Surrogate-model predictions (not simulated directly):

ML-DFT (r2SCAN) run on largely disordered Lu3Nb on amorphous ZrO2 with 7 O/nm² between them (remark: a learned potential made the glass) finished: unrelaxed W_sep = 4.5 J/m²
ML-DFT (r2SCAN) run on crystalline OsN in contact with amorphous ZrO2, with 2 O/nm² at the interface (remark: a learned potential made the glass) finished: unrelaxed W_sep = 2.7 J/m²
ML-DFT (r2SCAN) run on Re3Mn on amorphous HfO2 (remark: a learned potential made the glass) finished: unrelaxed W_sep = 2.8 J/m²
ML-DFT (r2SCAN) run on crystalline V3Hf in contact with amorphous ZrO2, with 4.5 O/nm² at the interface (remark: a learned potential made the glass) finished: unrelaxed W_sep = 3.7 J/m²
ML-DFT (r2SCAN) run on crystalline AlV in contact with amorphous HfO2 (remark: a learned potential made the glass) finished: unrelaxed W_sep = 2.5 J/m²
ML-DFT (r2SCAN) run on Ir3Mo in contact with amorphous HfO2, with 4.5 O/nm² at the interface (remark: a learned potential made the glass) finished: unrelaxed W_sep = 2.7 J/m²
ML-DFT (r2SCAN) run on Ga3Cr on amorphous SiO2 (remark: a learned potential made the glass) finished: unrelaxed W_sep = 0.1 J/m²
ML-DFT (r2SCAN) run on CrTi in contact with amorphous HfSiO4 (remark: a learned potential made the glass) finished: unrelaxed W_sep = 2.8 J/m²
ML-DFT (r2SCAN) run on crystalline AlTc on amorphous SiO2 (remark: a learned potential made the glass) finished: unrelaxed W_sep = 1.1 J/m²
ML-DFT (r2SCAN) run on MoNb in contact with amorphous HfO2 (remark: a learned potential made the glass) finished: unrelaxed W_sep = 2.8 J/m²
ML-DFT (r2SCAN) run on In3V in contact with amorphous ZrO2 (remark: a learned potential made the glass) finished: unrelaxed W_sep = 0.7 J/m²
ML-DFT (r2SCAN) run on NbSr in contact with amorphous ZrO2 (remark: a learned potential made the glass) finished: unrelaxed W_sep = 2.9 J/m²
ML-DFT (r2SCAN) run on Ti3Fe in contact with amorphous HfO2 (remark: a learned potential made the glass) finished: unrelaxed W_sep = 3.8 J/m²
ML-DFT (r2SCAN) run on Fe3Ta in contact with amorphous ZrO2, with 7 O/nm² at the interface (remark: a learned potential made the glass) finished: unrelaxed W_sep = 3.0 J/m²
ML-DFT (r2SCAN) run on Zn3Mo in contact with amorphous ZrO2 (remark: a learned potential made the glass) finished: unrelaxed W_sep = 1.1 J/m²
ML-DFT (r2SCAN) run on RuW in contact with amorphous Al2O3 (remark: a learned potential made the glass) finished: unrelaxed W_sep = 2.0 J/m²
ML-DFT (r2SCAN) run on AgZr on amorphous HfO2 (remark: a learned potential made the glass) finished: unrelaxed W_sep = 2.1 J/m²
ML-DFT (r2SCAN) run on Ni3Hf on amorphous ZrO2 (remark: a learned potential made the glass) finished: unrelaxed W_sep = 2.8 J/m²
ML-DFT (r2SCAN) run on InZn in contact with amorphous Al2O3 (remark: a learned potential made the glass) finished: unrelaxed W_sep = 0.5 J/m²
ML-DFT (r2SCAN) run on CrPb in contact with amorphous HfO2 (remark: a learned potential made the glass) finished: unrelaxed W_sep = 0.4 J/m²
ML-DFT (r2SCAN) run on Sc3La in contact with amorphous ZrO2 (remark: a learned potential made the glass) finished: unrelaxed W_sep = 4.6 J/m²
ML-DFT (r2SCAN) run on largely disordered IrTi in contact with amorphous Al2O3 (remark: a learned potential made the glass) finished: unrelaxed W_sep = 3.8 J/m²
ML-DFT (r2SCAN) run on crystalline Ti on amorphous ZrO2 with 7 O/nm² between them (remark: a learned potential made the glass) finished: unrelaxed W_sep = 4.1 J/m²
ML-DFT (r2SCAN) run on CoTa on amorphous SiO2 (remark: a learned potential made the glass) finished: unrelaxed W_sep = 1.8 J/m²
ML-DFT (r2SCAN) run on Mo3Si on amorphous HfO2 with 2 O/nm² between them (remark: a learned potential made the glass) finished: unrelaxed W_sep = 2.8 J/m²
ML-DFT (r2SCAN) run on largely disordered LaY in contact with amorphous HfO2, with 4.5 O/nm² at the interface (remark: a learned potential made the glass) finished: unrelaxed W_sep = 4.0 J/m²
ML-DFT (r2SCAN) run on Y3Os in contact with amorphous Al2O3 (remark: a learned potential made the glass) finished: unrelaxed W_sep = 3.2 J/m²
ML-DFT (r2SCAN) run on crystalline V3MoC4 in contact with amorphous ZrO2, with 4.5 O/nm² at the interface (remark: a learned potential made the glass) finished: unrelaxed W_sep = 3.3 J/m²
ML-DFT (r2SCAN) run on crystalline Nb3Pd in contact with amorphous SiO2 (remark: a learned potential made the glass) finished: unrelaxed W_sep = 2.0 J/m²
ML-DFT (r2SCAN) run on largely disordered AlCd in contact with amorphous HfSiO4, with 7 O/nm² at the interface (remark: a learned potential made the glass) finished: unrelaxed W_sep = 2.7 J/m²
ML-DFT (r2SCAN) run on largely disordered AuLa in contact with amorphous ZrO2 (remark: a learned potential made the glass) finished: unrelaxed W_sep = 3.8 J/m²
ML-DFT (r2SCAN) run on Mg3Al on amorphous ZrO2 (remark: a learned potential made the glass) finished: unrelaxed W_sep = 2.0 J/m²